Estimates, from a fitted model

Columns: ML-estimated melting point T_m [K]; ML-estimated formation energy [eV/atom]; ML-estimated volume per atom [Å³]; ML-estimated linear thermal expansion coefficient [10⁻⁶/K]; ML-estimated Debye temperature [K]
FePtSi, 1354 -0.49 13.31 12 295
Ni₃MoO₆ (space group Pa3̄, cubic), 1707 -1.55 10.36 10 491
Ga2GeCl2, 562 -0.83 24.7 21 210
AuSI (space group I41/a), 582 0.02 29.7 25 118
La₂Co₃Si₇, 1647 -0.61 16.23 11 482
Li8GeS6, 1241 -1.33 17.03 21 423
AlCl3O6, 448 -0.62 15.71 30 271
CsH₁₀C₁₈S₄O₆F₃, 529 -0.38 12.60 28 237
Y26Ru8In9, 1313 -0.51 25.9 11 247
Y₃Se₂Si₇, 1488 -0.79 20.0 10 399
P₂Ca, 1358 -0.87 20.9 13 401
Al₃Ru, 1644 -0.53 15.44 10 485
CsAgF₂, 775 -1.99 21.7 25 160
Sc₀.₂₅Ti₀.₇₅C₀.₉₄, 2902 -0.90 11.06 9 867
PS₃, 512 -0.24 25.3 22 204
BC₃N₃Cl₆, 306 -0.19 20.5 33 187